orthorhombic Au2Ag3Sc3 (Cmm2)
functional: ML-r²SCAN
C33: 142 GPa